Neural-network predictions (not calculations):

With ML-r²SCANh, we obtain for monoclinic Ga7Cu8YO16 (C2/m, monoclinic) (remark: without LO-TO splitting) a highest zone-center phonon frequency of 762 cm-1.

With ML-r²SCAN+rVV10, we obtain for orthorhombic NaTbBaTe3 (Cmcm, orthorhombic) (remark: without LO-TO splitting) a highest zone-center phonon frequency of 186 cm-1.

Calculations on monoclinic GaK3S3 (P21/c, monoclinic) with ML-r²SCAN+rVV10 (remark: without LO-TO splitting) yield a highest zone-center phonon frequency of 377 cm-1.

Calculations on tetragonal InTa2BaO7 (P42/mnm, tetragonal) with ML-r²SCAN (remark: without LO-TO splitting) yield a highest zone-center phonon frequency of 840 cm-1.

Calculations on rhombohedral Ti2CBi2 (R-3m, rhombohedral) with ML-r²SCAN (remark: without LO-TO splitting) yield a highest zone-center phonon frequency of 599 cm-1.

With ML-r²SCAN, we obtain for monoclinic In6Sr3BSe12O (C2/c, monoclinic) (remark: without LO-TO splitting) a highest zone-center phonon frequency of 881 cm-1.

With ML-r²SCAN, we obtain for YNiGa4 (Cmcm) (remark: without LO-TO splitting) a highest zone-center phonon frequency of 274 cm-1.

Calculations on monoclinic ScRbS2O8 (C2/m, monoclinic) with ML-r²SCAN (remark: without LO-TO splitting) yield a highest zone-center phonon frequency of 1284 cm-1.

Calculations on trigonal Mn3Al2Ge2O13 (P312, trigonal) with ML-r²SCAN (remark: without LO-TO splitting) yield a highest zone-center phonon frequency of 809 cm-1.

With ML-r²SCAN+rVV10, we obtain for triclinic RbC3O2N4H3 (P-1, triclinic) (remark: without LO-TO splitting) a highest zone-center phonon frequency of 3570 cm-1.

With ML-r²SCAN+U, we obtain for trigonal V3Sr5O13 (P-3, trigonal) (remark: without LO-TO splitting) a highest zone-center phonon frequency of 938 cm-1.

Calculations on monoclinic ordered Li1.25Rb0.75TiO3 (C2/m, monoclinic) with ML-HSE (remark: without LO-TO splitting) yield a highest zone-center phonon frequency of 864 cm-1.